crystal; symmetry; method; effective mass of holes [m_e]
Mg4Mn2Zn3P6O24; P-1; ML-r²SCAN+U; 20.8
Br6 Cl1 Nb3 S1; I-4; ML-r²SCAN+rVV10; 9.0
Ba3 Fe2 Nd1 O12 Ta2; P1; ML-r²SCAN+U; 11.8
RbTiO(PO4); Pna21; ML-DFT (r2SCAN); 6.7
Ir1 O12 Pr6; R-3; ML-DFT (r2SCAN); 8.9
C19H15NO3S; P-1; ML-r²SCAN+rVV10; 10.1
Cs2NbPdCl4F9; Pm; ML-r²SCAN+rVV10; 9.4
Co1 Ga1 O4 Rh1; P4_122; ML-r²SCAN+U; 5.3